HfGeS (P4/nmm) by ML-DFT (r2SCAN) → electronic DOS g(EF) 0.139 per eV per atom